ordered BaMg1.5Zn0.5 [R-3m, No. 166], neutral V_Ba defect, μ_Ba at the Ba-rich limit by ML-r2SCAN meta-GGA -> formation energy 1.39 eV
Np3CsO9 [P6/mmm, No. 191], neutral V_O defect, μ_O at the O-rich limit by ML-r2SCAN meta-GGA -> formation energy 2.23 eV
C8H13N3O5 [P-3, No. 147], neutral V_O defect, μ_O at the O-rich limit by ML-r2SCAN meta-GGA -> formation energy 2.93 eV
MoNi2Rh6 [C2/m], neutral Ni vacancy, Ni-rich by ML-r2SCAN meta-GGA -> formation energy 1.84 eV
CrPdLiO4 [Imma, No. 74], neutral V_Cr defect, μ_Cr at the Cr-rich limit by ML-r2SCAN meta-GGA -> formation energy 7.42 eV
YSc5N6 [C2/m, No. 12], neutral V_Y defect, μ_Y at the Y-rich limit by ML-r2SCAN meta-GGA -> formation energy 8.44 eV
Cd5Zn3Be2SrO11 [P1, No. 1], neutral V_O defect, μ_O at the O-rich limit by ML-r2SCAN meta-GGA -> formation energy 2.98 eV
SmCsO2 [P63/mmc, No. 194], neutral V_O defect, μ_O at the O-rich limit by ML-r2SCAN meta-GGA -> formation energy 6.60 eV
ZnTi7Sc2N6 [P63/mmc, No. 194], neutral V_N defect, μ_N at the N-rich limit by ML-r2SCAN meta-GGA -> formation energy 4.14 eV
Ba2VO9P2 [C2/c, No. 15], neutral v_V defect, μ_V at the V-rich limit by ML-r2SCAN meta-GGA -> formation energy 9.43 eV
Ti2HfKN4 [P21/m, No. 11], neutral V_N defect, μ_N at the N-rich limit by ML-r2SCAN meta-GGA -> formation energy 3.48 eV
ZnBa2O3 [P-3m1, No. 164], neutral V_Ba defect, μ_Ba at the Ba-rich limit by ML-r2SCAN meta-GGA -> formation energy 7.34 eV
Nb2Ti22O49 [Pmm2, No. 25], neutral V_O defect, μ_O at the O-rich limit by ML-r²SCAN+U -> formation energy 1.36 eV
Hg3Cs2Se4 [Ibam, No. 72], neutral V_Se defect, μ_Se at the Se-rich limit by ML-r²SCAN+rVV10 -> formation energy 1.41 eV
Ta2Co2SrS9 [Cmc21, No. 36], neutral V_Ta defect, μ_Ta at the Ta-rich limit by ML-r2SCAN meta-GGA -> formation energy 6.25 eV
HfBO3 [R-3c], neutral O vacancy, O-rich by ML-r2SCAN meta-GGA -> formation energy 6.42 eV
Al13BaK12SbSe25 [R3, No. 146], neutral V_Se defect, μ_Se at the Se-rich limit by ML-r2SCAN meta-GGA -> formation energy 3.19 eV
CuBe2GaSe4 [I-4], neutral Cu vacancy, Cu-rich by ML-r²SCAN+rVV10 -> formation energy 0.56 eV
MgSiTeO6 [P42nm, No. 102], neutral V_O defect, μ_O at the O-rich limit by ML-r²SCAN+rVV10 -> formation energy 2.90 eV
V3ZnZr5 [P63/mcm, No. 193], neutral v_Zn defect, μ_Zn at the Zn-rich limit by ML-r2SCAN meta-GGA -> formation energy 2.03 eV
Ti2ZrC2 [R-3m, No. 166], neutral V_C defect, μ_C at the C-rich limit by ML-r2SCAN meta-GGA -> formation energy 2.52 eV
ordered Cs0.5Na0.5Se [Pmc21, No. 26], neutral V_Na defect, μ_Na at the Na-rich limit by ML-r2SCAN meta-GGA -> formation energy 2.70 eV
Ga2N [Pbcn], neutral Ga vacancy, Ga-rich by ML-r2SCAN meta-GGA -> formation energy 0.62 eV
Sr3As8Te3 [P21/m, No. 11], neutral V_As defect, μ_As at the As-rich limit by ML-r²SCAN+rVV10 -> formation energy 0.75 eV
In10PdSr3O20 [C2/m, No. 12], neutral V_Sr defect, μ_Sr at the Sr-rich limit by ML-r2SCAN meta-GGA -> formation energy 9.67 eV
PdFe3Ca2 [P-6m2, No. 187], neutral V_Fe defect, μ_Fe at the Fe-rich limit by ML-r²SCAN+rVV10 -> formation energy 0.79 eV
GeMo2N4 [R3m, No. 160], neutral V_N defect, μ_N at the N-rich limit by ML-r2SCAN meta-GGA -> formation energy 1.93 eV
NH4HS2O7 [Pmn21, No. 31], neutral V_O defect, μ_O at the O-rich limit by ML-r2SCAN meta-GGA -> formation energy 2.08 eV
Nb3HfN3 [I4132, No. 214], neutral V_N defect, μ_N at the N-rich limit by ML-r2SCAN meta-GGA -> formation energy 3.05 eV
RhHgLa2O6 [P21/c, No. 14], neutral V_Hg defect, μ_Hg at the Hg-rich limit by ML-r2SCAN meta-GGA -> formation energy 1.19 eV
AcLuS3 [Cmcm, No. 63], neutral V_S defect, μ_S at the S-rich limit by ML-r²SCAN+rVV10 -> formation energy 4.05 eV
BeSr2TeO6 [Fm-3m, No. 225], neutral V_O defect, μ_O at the O-rich limit by ML-HSE06 hybrid DFT -> formation energy 2.99 eV